Throughout this document, values are a machine-learned model's estimates of what the named functional would produce, not calculations or measurements. Some random noise has been added.

System: the Fe interstitial bound to the vacancy-centred Se3V cluster in diamond-cubic Ge (Fd-3m); functional: ML-HSE; sequential binding energy (energy with which the preformed neutral cluster holds one further neutral interstitial): 1.9 eV.
ML-HSE binding energy (positive if they attract) (between neutral defects) for Ga on Ge's site next to Sn on Ge's site in diamond-cubic Ge (Fd-3m): about 0.3 eV.
Q: What is the ML-HSE total association energy (energy released when the vacancy and all dopants come together, all species neutral) for a vacancy decorated with one N and three Be on adjacent substitutional sites in diamond cubic Si? A: 6.58 eV.
The total complex binding energy (summed formation energies of the neutral constituents minus that of the neutral cluster) for a cluster of two In and two Al substituted next to a vacancy in Ge, according to ML-HSE, is 3.4 eV.
Our ML-HSE estimate of the binding energy of the complex for neutral defects (isolated defects minus complex) for Ni incorporated on the Ge sublattice next to a missing Si atom in zinc-blende SiGe (F-43m, alloy with ordered site occupancy) is 1.4 eV.
Estimated E_bind (> 0 is attractive) for neutral pair from neutral constituents for the Mo–Co complex (Mo_Ge–Co_i) in diamond-cubic Ge (Fd-3m) (ML-HSE): 1.9 eV.
Modelling the H_{Si}-Ta_{Ge} complex in zinc-blende SiGe (No. 216, ordered alloy structure) with ML-HSE, one finds that the pair binding energy for neutral defects (positive if bound) is 2.7 eV.
